Estimated by a model fitted to DFT

InGaZnO4 (P2/m), Al on Ga's site next to Te on O's site, an ordered alloy
functional: surrogate hybrid DFT (HSE06)
remark: shallow levels aren't counted
transition level ε(2+/4+) measured from the VBM: 0.45 eV

zinc-blende AsGa, Cl_As-O_As pair
functional: ML-estimated hybrid DFT (HSE06)
remark: shallow levels aren't counted
transition level ε(-/0) measured from the VBM: 1.31 eV

wurtzite AlN (P63mc), Zr on Al's site next to interstitial Be
functional: estimated hybrid DFT (HSE06)
binding energy Eb for EF at midgap (positive means attraction): -1 eV

ZnS (F-43m), W migration by the vacancy mechanism, zinc-blende, on Zn's site, paired with a vacancy of Zn, charge -2
functional: estimated DFT (r2SCAN)
migration barrier: 1.71 eV

diamond cubic Si (Fd-3m), P on Si's site next to interstitial Mn
functional: estimated hybrid DFT (HSE06)
binding energy Eb for neutral pair from neutral constituents (positive means attraction): 0.38 eV

SrTiO3 (I4/mcm), Re migration by the interstitial mechanism, tetragonal, charge +1
functional: surrogate hybrid DFT (HSE06)
migration barrier: 2 eV

alpha-quartz GeO2 (P3121), C on O's site next to F on O's site
functional: ML-estimated hybrid DFT (HSE06)
binding energy Eb for C_O (q = 0) + F_O (q = +1) -> (C_O–F_O) (q = +1) (positive means attraction): 0.54 eV

bixbyite O3Y2, P_O-Si_Y pair
functional: ML-predicted hybrid DFT (HSE06)
binding energy Eb for P_O (q = -1) + Si_Y (q = +1) -> (P_O–Si_Y) (q = 0) (positive means attraction): 1.88 eV

α-quartz SiO2 (P3221), C on Si's site next to interstitial C
functional: estimated hybrid DFT (HSE06)
binding energy Eb for C_Si (q = 0) + C_i (q = +2) -> (C_Si–C_i) (q = +2) (positive means attraction): 2.91 eV

β-Ga2O3 (C2/m), Ge on Ga's site next to interstitial Ga
functional: ML-hybrid DFT (HSE06)
remark: shallow levels aren't counted
transition level ε(2+/4+) measured from the VBM: 3.11 eV

monoclinic HfO4Zr (Pc), Fe_Hf-Sc_Hf pair, alloy with ordered site occupancy
functional: ML-estimated hybrid DFT (HSE06)
remark: shallow levels aren't counted
transition level ε(4-/3-) measured from the VBM: 5.44 eV

alpha-Al2O3, C_O-Li_Al pair
functional: ML-hybrid DFT (HSE06)
binding energy Eb for C_O (q = +6) + Li_Al (q = -1) -> (C_O–Li_Al) (q = +5) (positive means attraction): 4.95 eV

wurtzite OZn, La_Zn-Sn_Zn pair
functional: ML-estimated hybrid DFT (HSE06)
binding energy Eb for neutral pair from neutral constituents (positive means attraction): 0 eV

Cu2O (Pn-3m), Ge migration by the interstitial mechanism, cuprite, charge +4
functional: ML-estimated DFT (r2SCAN)
migration barrier: 0.99 eV

wurtzite GaN, Sb_Ga-V_Ga pair
functional: ML-estimated hybrid DFT (HSE06)
remark: shallow levels aren't counted
transition level ε(+/2+) measured from the VBM: 0.5 eV

monoclinic HfO2 (P2_1/c), As_O-Ta_Hf pair
functional: estimated hybrid DFT (HSE06)
binding energy Eb for As_O (q = +2) + Ta_Hf (q = +1) -> (As_O–Ta_Hf) (q = +3) (positive means attraction): -0.12 eV

zinc-blende InP, migration of the Se_P–V_P pair, doubly negative
functional: ML-DFT (r2SCAN)
migration barrier: 2.39 eV

periclase (MgO), Sc_Mg-Li_i pair
functional: estimated hybrid DFT (HSE06)
binding energy Eb for Sc_Mg (q = 0) + Li_i (q = +1) + e⁻ -> (Sc_Mg–Li_i) (q = 0) (positive means attraction): 0.55 eV

4H-SiC (P63mc), interstitial Li next to interstitial Ni
functional: surrogate hybrid DFT (HSE06)
binding energy Eb for Li_i (q = +1) + Ni_i (q = +1) -> (Li_i–Ni_i) (q = +2) (positive means attraction): -0.13 eV

GaSb-I, Be_Ga-Mn_i pair
functional: ML-estimated hybrid DFT (HSE06)
binding energy Eb for EF at the CBM (positive means attraction): 0.21 eV

zinc-blende SiGe (F-43m), Ta on Ge's site next to Zn on Ge's site, an ordered alloy
functional: estimated hybrid DFT (HSE06)
binding energy Eb for Ta_Ge (q = +1) + Zn_Ge (q = -2) -> (Ta_Ge–Zn_Ge) (q = -1) (positive means attraction): 0.64 eV

bulk 2H-S2W, Cr_i migration, singly positive
functional: surrogate hybrid DFT (HSE06)
migration barrier: 0.79 eV

cubic diamond (C), Sn_C-Te_C pair
functional: ML-estimated hybrid DFT (HSE06)
binding energy Eb for Sn_C (q = 0) + Te_C (q = 0) -> (Sn_C–Te_C) (q = 0) (positive means attraction): -1.21 eV

zinc-blende AlAs, S_As-Si_Al pair
functional: estimated hybrid DFT (HSE06)
remark: shallow levels aren't counted
transition level ε(0/+) measured from the VBM: 1.63 eV

Ru (P63/mmc), Cr migration by the vacancy mechanism, hcp, on Ru's site, paired with a vacancy of Ru
functional: ML-predicted DFT (r2SCAN)
migration barrier: 2.14 eV

β-N4Si3, Be_Si-Nb_Si pair
functional: ML-estimated hybrid DFT (HSE06)
binding energy Eb for EF at the CBM (positive means attraction): -0.96 eV

hafnon (HfO4Si), Be_Si-N_O pair
functional: estimated hybrid DFT (HSE06)
remark: shallow levels aren't counted
transition level ε(3-/2-) measured from the VBM: 4.34 eV

ZrSiO4 (I41/amd), Li on Zr's site next to a vacancy of Zr
functional: ML-hybrid DFT (HSE06)
binding energy Eb for EF at midgap (positive means attraction): -2.46 eV

cubic O3Sc2 (Ia-3), Al_Sc-Be_Sc pair
functional: surrogate hybrid DFT (HSE06)
remark: shallow levels aren't counted
transition level ε(+/2+) measured from the VBM: 0.56 eV

rock-salt NZr, migration of the Ga_N–V_N pair
functional: surrogate DFT (r2SCAN)
migration barrier: 3.85 eV

hcp Ti, migration of the C_Ti–V_Ti pair
functional: ML-DFT (r2SCAN)
migration barrier: 1.53 eV

monoclinic ZrO2 (P21/c), interstitial F next to interstitial Ni
functional: ML-predicted hybrid DFT (HSE06)
remark: shallow levels aren't counted
transition level ε(0/+) measured from the VBM: 2.42 eV